Estimates, from a fitted model

Columns: ML-estimated lattice parameter c [angstroms]; ML-estimated θ_D [K]; ML-estimated atomic volume Ω [Å³]
PrSc2IO4 (P4/mmm, no. 123) 12.9, 355, 16.61
Tb5Co19P12 (P-62m, no. 189) 3.35, 464, 12.89
Ca2Zn(ClO)2 (I4/mmm, no. 139) 19.3, 383, 16.46
P63/m KSnBe2N2O6F 10.5, 360, 13.23